compound; method; valence offset (film less substrate) [eV]
barium titanate (11-20) (R3m)/aluminum fluoride (01-12) (R-3c) interface; ML-r2SCAN+rVV10 with HSE06 band edges; 3.33